IrV3Te8(100) surface (C2/m, #12) by ML-r2SCAN+rVV10 -> surface energy 0.23 J/m^2
amorphous SiO2/HfO2 stack with an oxide layer whose cations are 75% gadolinium and 25% calcium by ML-r2SCAN (remark: a learned potential made the glass; this method failed a lab check; the HfO2 is largely crystalline) -> threshold voltage shift ΔV_th -0.592 V
CaLu2ScCu5O8 (Pnma, #62), at 300 K by ML-r2SCAN -> monoisotopic lattice thermal conductivity 4.2 W/m-K
CuSnO3 (P21/c, #14) by ML-r2SCAN -> static dielectric constant 12.6
YCoTe3Rh (P21, #4) by ML-r2SCAN+rVV10 -> ω_p 1.46 eV
junction between Hg0.6875Cd0.3125S0.0625Se0.9375 and MgSTe (56.25% Te), pseudomorphic on GaSb(110) by ML-HSE06 + SOC (remark: this method failed a lab check) -> conduction band offset E_c(MgS0.4375Te0.5625) − E_c(Hg0.6875Cd0.3125S0.0625Se0.9375) 1.72 eV
La2PdIr9 (Immm, #71) by ML-r2SCAN -> bulk modulus B 231 GPa
C13H16O4S2 (P21, #4) by ML-r2SCANh -> static dielectric constant 3.67
junction between InAlN (25% In) and In0.3125Al0.625Ga0.0625N, pseudomorphic on GaN(0001) by ML-HSE06 + SOC (remark: this method failed a lab check) -> conduction band offset E_c(In0.3125Al0.625Ga0.0625N) − E_c(In0.25Al0.75N) -0.32 eV
AuOF (R-3, #148), N interstitial by ML-HSE06 (remark: further charges may be stable) -> donor level (+/0) above E_v 0.86 eV
Rb3Sr2MgTlAg3 (P63/mmc) by ML-r2SCAN -> rigidity modulus 7.0 GPa
K5Br4Cl (R-3m, #166) by ML-HSE06 -> estimated bandgap 5.66 eV
Ca3Ti3TeMoO14 (P312), (0001) surface, from the bulk band edges by ML-r2SCAN -> E_vac − E_VBM 5.29 eV
SrCaMgP2 (Cmc21, #36), Eu substitutional on Ca by an ML model of the study of a defect (r2SCAN, against HSE06's band edges) (remark: further charges may be stable) -> defect formation energy E_f (E_F at midgap, most favorable chemical potentials) 0.18 eV
Sn3O(AlO4)2 (P21/m, #11) by ML-HSE06 -> estimated bandgap 3.53 eV
Ba2TlAs2F(001) surface (I-42d, #122) by ML-r2SCAN+rVV10 -> E_vac − E_VBM 3.54 eV